Estimated by a model fitted to DFT

Task: estimate the ML-predicted HSE06 result for a Cl_i interstitial paired with a hydrogen interstitial in α-Al2O3.
Answer: complex binding energy for total charge +3 -0.2 eV

Q: What does surrogate HSE06 give for Ca substituting for Si as a nearest neighbour of a single Be atom replacing Si in 3C-SiC?
A: The binding energy (positive if they attract) (Be_Si(-1) + Ca_Si(0) → Be_Si–Ca_Si(-1)) is 1.05 eV.

Q: What does surrogate HSE06 give for C on In's site next to Si on In's site in cubic In2O3?
A: The binding energy with the Fermi level at mid-gap is 0.82 eV.

Task: estimate the ML-estimated HSE06 result for a Cu interstitial beside C on the O site in polar orthorhombic HfO2.
Answer: energy lowering upon pairing, C_O(-2) + Cu_i(+1) → C_O–Cu_i(-1) 1.53 eV

Task: estimate the estimated HSE06 result for a nearest-neighbor pair of a Co interstitial and K replacing a Zr atom in monoclinic ZrO2.
Answer: binding energy of the +2 complex 1.15 eV

Task: estimate the surrogate HSE06 result for the 1NN complex of one H atom in an interstitial position with a single Na interstitial in alpha-quartz SiO2.
Answer: Fermi-level-dependent binding energy at mid-gap -0.71 eV

Q: What does estimated HSE06 give for the nearest-neighbour configuration of substitutional Si on the Zr site and F occupying one O site in HfZrO4 (space group Pc) (an ordered alloy)?
A: The binding energy with the Fermi level at the conduction band's bottom is 1.1 eV.

Task: estimate the ML-HSE06 result for the nearest-neighbour configuration of the Se_C substitutional defect and the Ge_C substitutional defect in diamond (C).
Answer: binding energy, neutral complex from neutral partners -0.75 eV

Q: What does ML-predicted HSE06 give for a complex of As occupying one Ga site and P occupying one Ga site at nearest-neighbour separation in CuAu-type InGaAs2 (an ordered alloy)?
A: The binding energy with the Fermi level at the conduction band's bottom is 0.39 eV.

Task: estimate the ML-estimated HSE06 result for the La-on-Sn substitution next to substitutional Se on the O site in rutile SnO2.
Answer: binding energy when E_F lies at mid-gap 0.55 eV

Q: What does ML-estimated HSE06 give for a nearest-neighbor pair of tin in place of one aluminum atom and chlorine on the nitrogen site in wurtzite AlN (space group P63mc)?
A: The defect-pair binding energy for Cl_N(0) + Sn_Al(-1) → Cl_N–Sn_Al(-1) is 1.47 eV.

Task: estimate the surrogate HSE06 result for substitutional aluminum on the indium sublattice paired with aluminum on the indium site in crystalline InGaZnO4, with Ga and Zn ordered in rows.
Answer: binding energy (positive if they attract) (Fermi level at the conduction band's bottom) -0.11 eV

Q: What does ML-estimated HSE06 give for the first-neighbour pair formed by the Cu_i defect and a single Si atom replacing Ga in zinc-blende GaSb?
A: The binding energy (positive if they attract) (Si_Ga(+1) + Cu_i(+1) + 2 e⁻ → Si_Ga–Cu_i(0)) is 0.05 eV.

Q: What does ML-HSE06 give for interstitial Cu next to interstitial Mn in zinc-blende GaP (space group F-43m)?
A: The binding energy of the +2 complex is 0.08 eV.

Q: What does ML-predicted HSE06 give for one Mg atom in place of a host W atom next to an empty Se lattice site in 2H-WSe2?
A: The binding energy for E_F pinned at the valence band's top is 1.43 eV.

Q: What does estimated HSE06 give for a complex of scandium replacing a tungsten atom and the tungsten vacancy in 2H-WS2?
A: The binding energy (positive if they attract) (between neutral defects) is 1.12 eV.